Rough figures, taken from calculations and perturbed at random

| Formula | System | Method | Remark | Result |
|---|---|---|---|---|
| ferroelectric orthorhombic HfO2 | titanium replacing a hafnium atom beside a scandium atom occupying a hafnium site | approximate HSE06 | - | transition level for -1/-2 relative to the VBM 4.16 eV |
| Si-I | P substituting for Si paired with an extra C atom between lattice sites at nearest-neighbour distance | approximate HSE06 | - | ε(0/-1) above the valence band maximum 0.45 eV |
| 4H-SiC | Sc on Si's site | approximate HSE06 | at or just beyond a band edge in HSE06 | +1/0 level, VBM-referenced 0.29 eV |
| α-quartz SiO2 | complex of C replacing a Si atom and a F atom occupying an O site | approximate HSE06 | - | 0/-1 thermodynamic level (from VBM) 6.43 eV |
| baddeleyite (ZrO2) | single Ca atom replacing Zr directly beside a single Sr atom replacing Zr | approximate HSE06 | the host may rearrange around Ca_Zr–Sr_Zr(-2) | -2/-4 ionization level above the VBM 1.91 eV |